Estimates, from a fitted model

Columns: ML-estimated band gap [eV]; ML-estimated formation enthalpy [eV atom⁻¹]; ML-estimated volume per atom V₀ [Å³ per atom]; ML-estimated high-frequency dielectric constant
AlZnSe2: 2.95 -1.0 23.7 5.8
Ag₂Ga₂OS₂.₇Se₀.₃: 2.39 -0.8 19.65 5.6
Cu0.83Ag0.17In5S8 (Fd-3m): 1.38 -0.70 22.0 6.9
Na₀.₀₂CdCu₁.₉₈SnS₄ (I-42m): 1.38 -0.53 21.2 7.4
Ba9Mg3Ta6PbS28: 1.65 -1.7 24.1 6.9
BaMg₅Sb₄: 0.75 -0.68 29.2 10
K₃Dy₃As₄: 1.03 -1.1 29.3 7.6
Sb₂S₂.₉Se₀.₁: 1.64 -0.28 24.5 12
SiAg2HgTe4: 0.90 -0.14 30.2 10
Na5GaTe4: 2.06 -0.9 30.5 5.0
MgMnTeO₆: 2.21 -1.9 10.71 4.5
CuSe₃.₉₉AuO₀.₀₁: 0.56 -0.11 21.8 15
NaDySe4: 1.63 -1.3 25.0 7.5
Ag₂SnHgGeSe₅: 1.25 -0.28 25.8 9
Ba₀.₂Ca₀.₈SF: 2.80 -2.9 18.62 3.4
EuPrAgO₃: 1.93 -2.7 16.23 5.2
ZrSe₂Au₂O: 1.07 -1.0 20.4 10
Ga₁.₇Ni₀.₃SnGeS₆: 2.20 -0.63 23.3 6.4
FeS₂N₂O₂: 2.39 -0.40 16.86 3.9
Cs₂LiBiBr₁.₀₉I₄.₉₁ (Fm-3m): 2.07 -1.2 41.8 4.5
AgInS₀.₂₆Se₁.₇₄: 1.34 -0.47 26.5 7.3
Yb(GaSe₂)₃: 1.92 -1.1 25.2 6.5
Rb₁.₅₆Ni₀.₃₈Ti₇.₆₂O₁₆: 2.80 -3.2 12.44 4.8
CrGeSe₃: 0.99 -0.54 22.2 10